Compound; Functional; E_c − E_F at the interface [eV]
Zn(0001) on Li2CO3(001) (zabuyelite structure); ML-r²SCAN+rVV10 with HSE06 band edges; 3.57
interface between Pt(111) and valentinite-structured Sb2O3(100); ML-r²SCAN+rVV10 with HSE06 band edges; 1.67
CuPd(110) on CaO(110) (rock salt structure); ML-r²SCAN+rVV10 with HSE06 band edges; 2.59
interface between Zr(0001) and monoclinic tungsten trioxide-structured WO3(010); ML-r²SCAN+rVV10 with HSE06 band edges; -0.03
interface between Ir(111) and fluorite-structured BaF2(111); ML-r²SCAN+rVV10 with HSE06 band edges; 4.20
TiN(001) on ZnGa2O4(001) (spinel structure); ML-r²SCAN+rVV10 with HSE06 band edges; 0.03
CuAu(101) on Al2O3(01−12) (corundum structure); ML-r²SCAN+rVV10 with HSE06 band edges; 4.38
Mo(110) on Bi2O3(−101) (bismite structure); ML-r²SCAN+rVV10 with HSE06 band edges; 1.19
interface between Fe(110) and lithium niobate-structured LiTaO3(11−20); ML-r²SCAN+rVV10 with HSE06 band edges; 1.28
interface between CoAl(110) and spinel-structured MgAl2O4(001); ML-r²SCAN+rVV10 with HSE06 band edges; 3.35
W(110) on MgO(001) (rock salt structure); ML-r²SCAN+rVV10 with HSE06 band edges; 3.28
Au(111) on ThO2(111) (fluorite structure); ML-r²SCAN+rVV10 with HSE06 band edges; 3.35
Ir(001) on PbO(001) (litharge structure); ML-r²SCAN+rVV10 with HSE06 band edges; 0.89
interface between Bi(0001) and rock salt-structured SrO(110); ML-r²SCAN+rVV10 with HSE06 band edges; 1.74
Zr(0001) on BeAl2O4(101) (olivine structure); ML-r²SCAN+rVV10 with HSE06 band edges; 3.71
interface between Ni(001) and matlockite-structured LaOBr(001); ML-r²SCAN+rVV10 with HSE06 band edges; 1.42
interface between Pt(111) and Ti-terminated orthorhombic perovskite-structured CaTiO3(010); ML-r²SCAN+rVV10 with HSE06 band edges; 1.11
Co(0001) on TiO2(110) (brookite structure); ML-r²SCAN+rVV10 with HSE06 band edges; 0.44
interface between Sb(0001) and Al2O3(11−20) (corundum type); ML-r²SCAN+rVV10 with HSE06 band edges; 3.26
NiAl(110) on BaO-ended BaZrO3(001) (cubic perovskite structure); ML-r²SCAN+rVV10 with HSE06 band edges; 1.23
interface between Au(111) and Hf-terminated orthorhombic perovskite-structured SrHfO3(101); ML-r²SCAN+rVV10 with HSE06 band edges; 3.32
Cd(0001) on MgF2(110) (rutile structure); ML-r²SCAN+rVV10 with HSE06 band edges; 2.26
Tl(0001) on Mg-ended KMgF3(001) (cubic perovskite structure); ML-r²SCAN+rVV10 with HSE06 band edges; 4.08
interface between Pb(111) and ilmenite-structured MgTiO3(10−14); ML-r²SCAN+rVV10 with HSE06 band edges; 0.94